| Formula | Space group | System | Functional | Remark | Result |
|---|---|---|---|---|---|
| Mg₂AgGa₅ | I4/mmm, No. 139 | - | ML-r2SCAN | - | predicted band gap E_g 0.00 eV |
| Cr3CoN | Cmcm | (001) surface | ML-r2SCAN | - | WF 4.19 eV |
| amorphous Ta88B5Mg7 | - | - | ML-r2SCAN | a learned potential made the glass | formation energy relative to the pure elements 0.19 eV per atom |
| Ca(SeCN)2 | C2/c | - | ML-r2SCAN | - | ε_s 8.2 |
| a-La0.49P0.42B0.09O1.92 | - | - | ML-r²SCAN with HSE06's shift | a learned potential made the glass; this method failed a lab check | predicted Tauc-plot optical bandgap 6.46 eV |
| VZn₃AgPt₃O₁₂ | R-3m, No. 166 | - | ML-HSE06 | - | predicted band gap E_g 1.94 eV |
| Sr₂ZnS₃ | Pnma, No. 62 | (1 0 0) face, from the bulk band edges | ML-r²SCAN+rVV10 | - | E_vac − E_VBM 5.08 eV |
| BiSnSbO₆ | P-31c, No. 163 | missing Sb atom (v_{Sb}), in the growth that favours it most | ML-r²SCAN with HSE06 band edges | further charges may be stable | E_form (E_F at midgap) 5.34 eV |
| K₃HoBr₆ | P2₁/c, No. 14 | - | ML-r²SCAN+rVV10 | - | hole effective mass 8.2 m0 |
| AlGaAs₂(110) covered by MgGa₂ | - | - | ML-r2SCAN | - | interfacial energy σ 0.55 J/m2 |
| Ca14La12Fe5Ir7Au7C22 | F-43m | - | ML-r2SCAN | - | formation energy -0.44 eV per atom |
| V4Co5As5 | I-4 | - | ML-HSE06 | - | predicted band gap E_g 1.55 eV |
| hexagonal TlInS₂(0001) on a monoclinic LaTaO₄(100) substrate | - | - | ML-r²SCAN+rVV10 | this method failed a lab check | work of separation (WoS) 0.39 J/m2 |
| Hf12BC6N5 | P-3m1 | - | ML-PBEsol | - | shear elastic modulus 192 GPa |
| Sr₀.₅Pb₀.₅Zr₀.₇₅Hf₀.₂₅O₃/LaScO₃ interface (substrate: KNb₀.₅Sb₀.₅O₃(001)) | - | - | an ML model of a dielectric-dependent hybrid with spin–orbit coupling | this method failed a lab check | valence band offset (Sr₀.₅Pb₀.₅Zr₀.₇₅Hf₀.₂₅O₃ relative to LaScO₃) 0.82 eV |
| non-crystalline La₂₅.₈Al₆Nb₄.₁W₁.₅O₆₂.₅ | - | - | ML-r2SCAN | a learned potential made the glass | zero-frequency dielectric constant 22.8 |